Si0.95Al0.05O1.83N0.1 glass by ML-DFT (r2SCAN) (remark: a learned potential made the glass) => εs 4.09
Np8Fe3Ag3Ir4Pt (F-43m) by ML-DFT (r2SCAN) => unscreened plasma frequency 1.57 eV
sodium gadolinium sulfide NaGd4S5 (Immm) by ML-DFT (r2SCAN) => formation energy -2.22 eV per atom
Lu-Ga compound LuGa3 (P6_3/mmc), (10-13) facet by ML-r²SCAN+rVV10 => workfunction 4.18 eV